1. RbCs2LiH4 (Cmcm): ML-r²SCAN shifted to the HSE06 gap direct-transition absorption coefficient α(589 nm) 0.0 per μm
2. C12Na9Cl4N2O2 (P-1): ML-r²SCAN+rVV10 shifted to the HSE06 gap direct-transition absorption coefficient α(589 nm) 0.8 per μm
3. C<sub>5</sub>H<sub>11</sub>Cl<sub>2</sub>AsO<sub>2</sub>PtS (No. 1): ML-r²SCAN+rVV10 shifted to the HSE06 gap direct-transition absorption coefficient α(589 nm) 0.0 per μm
4. Br6 Cd1 K3 Na1 (No. 167): ML-r²SCAN+U+rVV10 shifted to the HSE06 gap direct-transition absorption coefficient α(589 nm) 0.0 per μm
5. Mg1 S4 Sn2 (No. 12): ML-r²SCAN+rVV10 shifted to the HSE06 gap direct-transition absorption coefficient α(589 nm) 10.3 per μm
6. Co2 Fe1 O8 P2 (No. 2): ML-r²SCAN+U shifted to the HSE06 gap direct-transition absorption coefficient α(589 nm) 0.0 per μm
7. Bi3 Cs3 S11 Sr1 U2 (No. 4): ML-r²SCAN+rVV10 shifted to the HSE06 gap direct-transition absorption coefficient α(589 nm) 0.1 per μm
8. Li3Ni2F7 (Cmc21): ML-r²SCAN+U shifted to the HSE06 gap direct-transition absorption coefficient α(589 nm) 0.0 per μm
9. CaFe2F6 (C2/m): ML-r²SCAN+U shifted to the HSE06 gap direct-transition absorption coefficient α(589 nm) 0.0 per μm
10. K2Pt(CN)4 (Imma): ML-r²SCAN shifted to the HSE06 gap direct-transition absorption coefficient α(589 nm) 0.0 per μm
11. B2 Cl12 Cs1 Sr2 Tl1 (No. 149): ML-r²SCAN+U+rVV10 shifted to the HSE06 gap direct-transition absorption coefficient α(589 nm) 0.0 per μm
12. Fe1 O6 Sn1 Ti1 (No. 4): ML-r²SCAN shifted to the HSE06 gap direct-transition absorption coefficient α(589 nm) 15.5 per μm